Approximate values from a learned model for real and hypothetical materials (not simulated directly):

When Ir(111) on PtCoO2(11−20) (delafossite structure) is calculated with ML-r2SCAN+rVV10 (remark: this method failed a lab check), the ideal work of separation is 2.67 J/m2.
We ran ML-r2SCAN+rVV10 on Mo(110) bonded to TaN-ended Ta2N(−12−11) (remark: this method failed a lab check) and found that its ideal work of separation is 4.68 J/m2.
We ran ML-r2SCAN+rVV10 on Sb(0001) bonded to MoN(0001) (remark: this method failed a lab check) and found that its ideal work of separation is 0.89 J/m2.
When Ca(001) bonded to K-ended KMgF3(001) is calculated with ML-r2SCAN+rVV10 (remark: this method failed a lab check), the ideal work of separation is 0.28 J/m2.
We ran ML-r2SCAN+rVV10 on Pd(111) bonded to KBr(110) (remark: this method failed a lab check) and found that its ideal work of separation is 0.66 J/m2.
When Al(111) on C(0001) (graphite structure) is calculated with ML-r2SCAN+rVV10 (remark: this method failed a lab check), the ideal work of separation is 0.35 J/m2.
When Ir(111) bonded to Ni2Si(100) is calculated with ML-r2SCAN+rVV10 (remark: this method failed a lab check), the ideal work of separation is 4.21 J/m2.
When Sn(100) bonded to CaZrO3(001) is calculated with ML-r2SCAN+rVV10 (remark: this method failed a lab check), the ideal work of separation is 0.75 J/m2.
When Pt(001) bonded to YF3(111) is calculated with ML-r2SCAN+rVV10 (remark: this method failed a lab check), the ideal work of separation is 0.62 J/m2.
When Cr(110) bonded to AlN(10−10) is calculated with ML-r2SCAN+rVV10 (remark: this method failed a lab check), the ideal work of separation is 2.84 J/m2.
We ran ML-r2SCAN+rVV10 on Ni(001) bonded to Al-ended Ti2AlN(0001) (remark: this method failed a lab check) and found that its ideal work of separation is 4.66 J/m2.
When Bi(0001) bonded to Mo2C(110) is calculated with ML-r2SCAN+rVV10 (remark: this method failed a lab check), the ideal work of separation is 1.99 J/m2.
When CoAl(110) on LiTaO3(10−10) (lithium niobate structure) is calculated with ML-r2SCAN+rVV10 (remark: this method failed a lab check), the ideal work of separation is 1.23 J/m2.
We ran ML-r2SCAN+rVV10 on W(110) on N-ended TaN(11−21) (ε-TaN structure) (remark: this method failed a lab check) and found that its ideal work of separation is 4.01 J/m2.
When Os(0001) bonded to BaO(110) is calculated with ML-r2SCAN+rVV10 (remark: this method failed a lab check), the ideal work of separation is 1.28 J/m2.
We ran ML-r2SCAN+rVV10 on Ir(001) bonded to corundum-structured Ga2O3(01−12) (remark: this method failed a lab check) and found that its ideal work of separation is 2.13 J/m2.
When Au(001) bonded to Mo-ended Mo2B(001) is calculated with ML-r2SCAN+rVV10 (remark: this method failed a lab check), the ideal work of separation is 3.93 J/m2.
We ran ML-r2SCAN+rVV10 on CuAu(101) on HfO2(210) (polar orthorhombic hafnia structure) (remark: this method failed a lab check) and found that its ideal work of separation is 1.07 J/m2.
We ran ML-r2SCAN+rVV10 on Ag(001) bonded to Bi2O3(010) (remark: this method failed a lab check) and found that its ideal work of separation is 0.59 J/m2.
We ran ML-r2SCAN+rVV10 on TiAl(101) bonded to Nb2O5(111) (remark: this method failed a lab check) and found that its ideal work of separation is 2.19 J/m2.
We ran ML-r2SCAN+rVV10 on K(110) on Ta-ended TaN(0001) (ε-TaN structure) (remark: this method failed a lab check) and found that its ideal work of separation is 1.33 J/m2.
When Pd(111) bonded to Nb2C(0001) is calculated with ML-r2SCAN+rVV10 (remark: this method failed a lab check), the ideal work of separation is 5.41 J/m2.
When Al(111) bonded to IrO2(101) is calculated with ML-r2SCAN+rVV10 (remark: this method failed a lab check), the ideal work of separation is 3.87 J/m2.
We ran ML-r2SCAN+rVV10 on Ru(0001) on MgO(110) (rock salt structure) (remark: this method failed a lab check) and found that its ideal work of separation is 2.16 J/m2.
We ran ML-r2SCAN+rVV10 on Ni(111) bonded to V2C(110) (remark: this method failed a lab check) and found that its ideal work of separation is 4.38 J/m2.
We ran ML-r2SCAN+rVV10 on Sr(111) on Ta2C(01−12) (anti-CdI2 structure) (remark: this method failed a lab check) and found that its ideal work of separation is 1.92 J/m2.
We ran ML-r2SCAN+rVV10 on Ag(111) on Mo-ended MoB2(0001) (rhombohedral MoB2 structure) (remark: this method failed a lab check) and found that its ideal work of separation is 3.09 J/m2.
When Ru(0001) bonded to Al-ended Ti2AlN(0001) is calculated with ML-r2SCAN+rVV10 (remark: this method failed a lab check), the ideal work of separation is 4.78 J/m2.
We ran ML-r2SCAN+rVV10 on In(101) bonded to MgWO4(010) (remark: this method failed a lab check) and found that its ideal work of separation is 0.40 J/m2.
When Au(111) bonded to Sn-ended Zr2SnC(0001) is calculated with ML-r2SCAN+rVV10 (remark: this method failed a lab check), the ideal work of separation is 2.24 J/m2.
When W(110) bonded to La2O3(0001) is calculated with ML-r2SCAN+rVV10 (remark: this method failed a lab check), the ideal work of separation is 1.62 J/m2.
When Ti(0001) bonded to ZnWO4(010) is calculated with ML-r2SCAN+rVV10 (remark: this method failed a lab check), the ideal work of separation is 3.15 J/m2.